Machine-learning estimates, not calculations

ML-r2SCAN+rVV10 gives YB₁₂(111) grown on SiC₂N₄(111) (remark: this method failed a lab check: work of separation) a W_sep of 1.12 J m⁻².
ML-r2SCAN+rVV10 predicts that Pd₇Se₄(110) grown on Cu(100) has a W_sep of 2.62 J m⁻².
ML-r2SCAN+rVV10 predicts that TaS₂(0001) grown on CaAg(001) has a W_sep of 2.07 J m⁻².
ML-r2SCAN+rVV10 gives AlTi₄N₃(0001) grown on ZrGe(010) a W_sep of 3.74 J m⁻².
ML-r2SCAN+rVV10 predicts that P3m1 CuScS2(11-20) on P-4m2 HgCdTe2(112) [zincblende (110)] has a W_sep of 0.57 J m⁻².
ML-r2SCAN+rVV10 gives Os(0001) on B-terminated YB₂(0001) (remark: this method has passed no lab check, and failed one on pairs that react) a W_sep of 5.91 J m⁻².
ML-r2SCAN+rVV10 predicts that TiB₂(0001) grown on TbZn(100) has a W_sep of 4.4 J m⁻².
ML-r2SCAN+rVV10 gives K(110) on VN(001) (remark: this method has passed no lab check, and failed one on pairs that react) a W_sep of 0.66 J m⁻².
ML-r2SCAN+rVV10 gives La₁₀Si₈O₃(10-10) grown on ScPt₃(111) a W_sep of 3.07 J m⁻².
ML-r2SCAN+rVV10 gives LaRu₂(110) grown on K(100) a W_sep of 0.83 J m⁻².
ML-r2SCAN+rVV10 predicts that Hf₃Ge(110) grown on RuAs₂(010) (remark: this method failed a lab check: work of separation) has a W_sep of 3.68 J m⁻².
ML-r2SCAN+rVV10 predicts that Os(0001) on ZrSi(210) (remark: this method has passed no lab check, and failed one on pairs that react) has a W_sep of 3.94 J m⁻².
ML-r2SCAN+rVV10 predicts that MoN(10-10) grown on Sr₃Sn₂O₇(100) (remark: this method failed a lab check: work of separation) has a W_sep of 1.23 J m⁻².
ML-r2SCAN+rVV10 gives P63mc PbI2(0001) [4H polytype] on Pnnm PtO2(100) a W_sep of 0.33 J m⁻².
ML-r2SCAN+rVV10 predicts that Pt₃Te₄(0001) grown on MgGeN₂(100) (remark: this method failed a lab check: work of separation) has a W_sep of 0.71 J m⁻².
ML-r2SCAN+rVV10 predicts that Im-3m V(100) on Im-3m Fe(110) has a W_sep of 4.77 J m⁻².
ML-r2SCAN+rVV10 gives IrO₂(101) grown on Cr(110) a W_sep of 5.11 J m⁻².
ML-r2SCAN+rVV10 gives BaAg₅(0001) grown on BaZnOS(110) (remark: this method failed a lab check: work of separation) a W_sep of 1.32 J m⁻².
ML-r2SCAN+rVV10 predicts that Al(111) on HfN(110) (remark: this method has passed no lab check, and failed one on pairs that react) has a W_sep of 3.23 J m⁻².
ML-r2SCAN+rVV10 predicts that TlF₃(010) grown on KLuS₂(10-11) has a W_sep of 0.93 J m⁻².
ML-r2SCAN+rVV10 gives I4/mmm Ca4Bi2O(001) on Pm-3m Na3OCl(100) a W_sep of 0.88 J m⁻².
ML-r2SCAN+rVV10 gives TaS₂(0001) grown on ScGe(111) a W_sep of 1.21 J m⁻².
ML-r2SCAN+rVV10 gives ZrC(100) grown on LuPd(110) a W_sep of 2.35 J m⁻².
ML-r2SCAN+rVV10 predicts that Pt(100) grown on Hf₃Ge(100) has a W_sep of 5.96 J m⁻².